Calculated results with some random noise added

## alpha-GaN, As_N substitutional defect with the Be_Ga substitutional defect as its nearest neighbour
approximate HSE06 results
remark: As_N–Be_Ga can rearrange into a lower defect
+2/+1 ionization level above the VBM: -0.12 eV

## monoclinic HfO2, Sn_Hf-O_i complex
approximate HSE06 results
binding energy of the complex formed via Sn_Hf(0) + O_i(+1) → Sn_Hf–O_i(+1): -0.05 eV

## CaF2 (Fm-3m), N migration by the interstitial mechanism, fluorite-type, charge +1, unpaired electrons: 2
approximate r2SCAN results
migration barrier (in all three dimensions): 0.85 eV

## rutile GeO2, interstitial Fe, q = +2
approximate r2SCAN results
remark: At the highest saddle the closed shell isn't the lowest electronic state; If the spin changes on the way, to 4 unpaired electrons, the barrier in r2SCAN could be as low as 0.62 eV; If the spin changes on the way, to 2 unpaired electrons, the barrier in r2SCAN in the smaller cell could be as low as 1.18 eV
energy barrier for diffusion (excluding formation) (along [0 0 1]): 2.82 eV

## alpha-Al2O3, O vacancy and the Ge-on-Al substitution on neighbouring sites
approximate HSE06 results
remark: Ge_Al–v_O can rearrange into a lower defect
0/-1 level, VBM-referenced: 5.93 eV

## beta-Ga2O3, Be occupying one Ga site next to Fe substituting for Ga
approximate HSE06 results
energy of the 0/-1 transition above the valence band top: 1.56 eV

## 3C-SiC (F-43m), P occupying one Si site next to the Si monovacancy
approximate HSE06 results
remark: P_Si–v_Si can rearrange into a lower defect; v_Si can rearrange into a lower defect
neutral binding energy: 1.7 eV

## HfZrO4 (Pc), Sr in place of one Hf atom beside Mg replacing a Hf atom, an ordered alloy
approximate HSE06 results
remark: the host may rearrange around Mg_Hf–Sr_Hf(-2)
transition level above valence band (-2/-4): 2.04 eV

## silicon, nearest-neighbour pair of the Si interstitial and Au on the Si sublattice
approximate HSE06 results
binding energy (positive if they attract) (Au_Si(-1) + Si_i(0) → Au_Si–Si_i(-1)): 2.97 eV

## quartz (SiO2) (P3221), F_O substitution next to a tin atom occupying a silicon site
approximate HSE06 results
E(+1/0) − E_VBM: 4.09 eV

## zinc-blende InP (F-43m), P substituting for In as a nearest neighbour of the Mg_In substitutional defect
approximate HSE06 results
pair binding energy at total charge 0: 0.16 eV

## HfSiO4 (I41/amd), O monovacancy as a nearest neighbour of B at a site normally held by Si
approximate HSE06 results
binding energy (positive if they attract) (between neutral defects): 3.96 eV

## zinc-blende GaP, O_P-Si_Ga complex
approximate HSE06 results
location of ε(+2/0) above the valence band edge: 0.75 eV

## YOF, interstitial H atom [-1], rhombohedral
approximate HSE06 results
diffusion barrier (in all three dimensions): 1.46 eV

## zinc-blende CdTe, vacant Te site immediately neighbouring the Te monovacancy
approximate HSE06 results
binding energy (attraction positive) for v_Te(+2) + v_Te(+2) → v_Te–v_Te(+4): -1.18 eV

## β-Si3N4, substitutional C on the Si sublattice beside a C_N substitution
approximate HSE06 results
depth of the +1/0 level below the CBM: 4.68 eV